Estimates, from a fitted model

Columns: ML-estimated E_g [eV]; ML-estimated volume per atom [Å³]; ML-estimated thermal conductivity [W/m·K]; ML-estimated enthalpy of formation [eV/atom]; ML-estimated Vickers hardness H_V [HV]
KRbZrS3 = 2.48 29 1.21 -1.71 147
YCuTe$_{0.5}$S$_{1.5}$ = 1.73 22 1.43 -1.46 288
Fe$_4$Ni$_3$O$_{12}$Pr = 1.25 10.1 5.6 -1.80 1088
FOTb = 6.40 13.5 5.00 -4.21 619
KAg2O2 (I4/mmm) = 1.49 17.7 1.43 -0.61 180
Cd$_{0.1}$Ca$_{0.9}$O = 5.71 13.8 6.3 -3.09 568
CsSnCl$_{0.4}$Br$_{2.6}$ (Pm$\bar{3}$m, #221) = 1.95 38 0.61 -1.40 54
Al0.9Ga0.1As0.45Sb0.55 = 1.54 26 8.9 -0.39 476
GeO$_{0.3}$Se$_{0.7}$ = 1.46 22 1.21 -0.51 197
Y4FeGeNO8 = 2.25 13.1 2.17 -2.99 863
Al$_{0.99}$In$_{0.01}$N = 5.91 10.5 74 -1.62 1781
Sr4SbCO8 = 4.42 14.5 1.30 -2.72 419
Ag$_2$O$_7$Se$_2$ (Pba2, #32) = 2.78 13.8 1.32 -0.62 164
Gd$_6$Sb$_4$Te$_{15}$ = 0.32 31 0.94 -1.00 143
Li$_3$Sb$_2$Br$_{3.7}$I$_{5.3}$ = 2.15 33 0.432 -0.89 65
AlAs$_3$Cl$_9$N$_3$ = 3.73 26 1.15 -0.67 92